Estimates, from a fitted model

For each compound: ML-estimated high-frequency permittivity; ML-estimated coefficient of thermal expansion [10⁻⁶/K]; ML-estimated mean atomic volume [Å^3]
tin carbide = 8.9 4.3 15.8
Ge3Sb2S9 = 6.9 12.7 25
K2Li2I2Cl6Ru = 3.23 31.1 28
SrCa4Ge3O11 = 3.01 9.2 14.5
arsenic pentaselenide = 8.3 24.7 27
FeBi2S4 = 11.2 13.0 23
Na6NCl3 = 2.70 30.4 21
NaCd4Sb3 = 16.3 23.6 28
barium nitride = 8.1 16.0 28
BaFe4P12 = 19.6 8.9 14.5
Y0.98Gd0.02TiO3 = 4.29 10.3 11.6
Cs6Ce2PCl15 = 2.63 27.5 35
Mn2TiSe6 = 14.1 14.6 22
BaAlBO4 = 2.70 8.5 14.1
Cd2Ba2Te5Zn = 7.6 15.9 33
In0.96Ga0.04N = 6.9 4.2 15.2
Ga5Se2Br23 = 3.89 29.8 34
Ta4Pb0.4Ba0.6O11 = 4.82 6.0 12.9
CaMgF4 = 1.92 13.1 12.4
TbYO3 = 3.87 8.7 14.4
Cs4Fe3S6 = 4.46 22.4 31
KNbSiO5 = 3.50 9.1 14.0
SrZr0.95Ti0.05O3 = 4.19 7.9 13.6
InAs0.08P0.92 (space group F-43m) = 9.6 4.8 25
Zr3Sr4Mo2O14 = 4.52 7.6 13.3
TiCr6TeSe10 = 13.0 10.6 20
HoSmO3 = 4.09 8.9 14.3
BaBe2P2 = 8.8 11.3 18.3
YbBi3Se6 = 16.8 14.1 28
InMo6O8 (space group R-3) = 7.7 10.8 12.3
KV2O5 = 4.07 18.3 14.7
Sn2Bi2S4Se = 13.5 13.7 25